Estimates for ideal, clean interfaces

holmium (10$\bar{1}$0) deposited on nickel monosilicide (011) was studied in estimated r2SCAN+rVV10, where its W$_{sep}$ equals 3.92 J/m2.

Within estimated r2SCAN+rVV10, hafnium (0001) deposited on SrAg$_{5}$ (10$\bar{1}$0) is found to have a W$_{sep}$ of 2.6 J/m2.

Within estimated r2SCAN+rVV10, P4/nmm Ta2Se(001) on Pm-3m SrMg(110) is found to have a W$_{sep}$ of 1.02 J/m2.

Within estimated r2SCAN+rVV10, tantalum triselenide (10$\bar{2}$) deposited on Mo$_{3}$Ga (100) is found to have a W$_{sep}$ of 2.24 J/m2.

Within estimated r2SCAN+rVV10, vanadium monoboride (111) deposited on palladium silicide (10$\bar{1}$0) is found to have a W$_{sep}$ of 3.45 J/m2.

Within estimated r2SCAN+rVV10, osmium (0001) deposited on barium orthovanadate (0001) (remark: this method failed a lab check: work of separation) is found to have a W$_{sep}$ of 0.49 J/m2.

Within estimated r2SCAN+rVV10, I-4 Cu2ZnSnS4(001) on Pm-3m K3OI(100) is found to have a W$_{sep}$ of 1.44 J/m2.

PaIr$_{3}$ (110) deposited on lanthanum fluoride selenide (10$\bar{1}$2) was studied in estimated r2SCAN+rVV10 (remark: this method failed a lab check: work of separation), where its W$_{sep}$ equals 2.21 J/m2.

Hf$_{5}$Ge$_{3}$ (10$\bar{1}$0) deposited on rubidium sulfide (110) was studied in estimated r2SCAN+rVV10 (remark: this method failed a lab check: work of separation), where its W$_{sep}$ equals 1.04 J/m2.

lead (100) deposited on ZrPtGe (100) was studied in estimated r2SCAN+rVV10, where its W$_{sep}$ equals 2.21 J/m2.

Within estimated r2SCAN+rVV10, ruthenium aluminide (110) deposited on magnesium scandium sulfide (100) (remark: this method failed a lab check: work of separation) is found to have a W$_{sep}$ of 1.57 J/m2.

niobium-germanium (100) deposited on TbHg (100) was studied in estimated r2SCAN+rVV10, where its W$_{sep}$ equals 3.26 J/m2.

Within estimated r2SCAN+rVV10, NbPd$_{3}$ (001) deposited on titanium diboride (10$\bar{1}$2) is found to have a W$_{sep}$ of 4.45 J/m2.

Within estimated r2SCAN+rVV10, beryllium (0001) deposited on V$_{3}$Sb (111) is found to have a W$_{sep}$ of 3.53 J/m2.

Within estimated r2SCAN+rVV10, copper dialuminide (110) deposited on thulium (0001) is found to have a W$_{sep}$ of 3.07 J/m2.

trigonal germanium dioxide (01$\bar{1}$1) deposited on copper gallium telluride (110) was studied in estimated r2SCAN+rVV10, where its W$_{sep}$ equals 1 J/m2.

Sc$_{5}$Si$_{3}$ (0001) deposited on molybdenum disilicide (110) was studied in estimated r2SCAN+rVV10, where its W$_{sep}$ equals 2.98 J/m2.

holmium arsenide (100) deposited on niobium iron antimonide (100) was studied in estimated r2SCAN+rVV10 (remark: this method failed a lab check: work of separation), where its W$_{sep}$ equals 2.17 J/m2.

Within estimated r2SCAN+rVV10, Fm-3m KCl(110) on P63mc BeO(11-20) is found to have a W$_{sep}$ of 0.29 J/m2.

Within estimated r2SCAN+rVV10, sodium (100) deposited on barium calcium tungstate (110) (remark: this method failed a lab check: work of separation) is found to have a W$_{sep}$ of 0.99 J/m2.

CoSn (10$\bar{1}$0) deposited on titanium silicon carbide (0001) was studied in estimated r2SCAN+rVV10, where its W$_{sep}$ equals 4.28 J/m2.

Fm-3m Ir(110) on Cmce P(010) was studied in estimated r2SCAN+rVV10 (remark: this method failed a lab check: work of separation), where its W$_{sep}$ equals 3.75 J/m2.

Within estimated r2SCAN+rVV10, La$_{2}$BiO$_{2}$ (103) deposited on tantalum (110) is found to have a W$_{sep}$ of 2.22 J/m2.

MgAu (110) deposited on strontium pyroniobate (010) was studied in estimated r2SCAN+rVV10 (remark: this method failed a lab check: work of separation), where its W$_{sep}$ equals 0.81 J/m2.

Cr$_{5}$B$_{3}$ (001) deposited on copper(I) chloride (110) was studied in estimated r2SCAN+rVV10 (remark: this method failed a lab check: work of separation), where its W$_{sep}$ equals 2.49 J/m2.

TiAl(101) on GeO2(100) (rutile structure) was studied in estimated r2SCAN+rVV10 (remark: this method failed a lab check: a work of adhesion's change between two substrates), where its W$_{sep}$ equals 3.54 J/m2.

Pm-3m SrZrO3(100) on P63/mmc SrCuAs(10-10) was studied in estimated r2SCAN+rVV10, where its W$_{sep}$ equals 1 J/m2.

Within estimated r2SCAN+rVV10, chromium monoboride (010) deposited on palladium diantimonide (100) is found to have a W$_{sep}$ of 2.6 J/m2.

copper (111) deposited on SrZn$_{2}$As$_{2}$ (10$\bar{1}$1) was studied in estimated r2SCAN+rVV10 (remark: this method failed a lab check: work of separation), where its W$_{sep}$ equals 1.35 J/m2.

Mn$_{2}$Au (001) deposited on yttrium oxyfluoride (0001) was studied in estimated r2SCAN+rVV10 (remark: this method failed a lab check: work of separation), where its W$_{sep}$ equals 0.66 J/m2.

Within estimated r2SCAN+rVV10, iron (110) deposited on rhombohedral lanthanum aluminate (01$\bar{1}$2) (remark: this method failed a lab check: work of separation) is found to have a W$_{sep}$ of 1.48 J/m2.

Im-3m Na(110) on P-3m1 SrZn2P2(0001) was studied in estimated r2SCAN+rVV10 (remark: this method failed a lab check: work of separation), where its W$_{sep}$ equals 0.72 J/m2.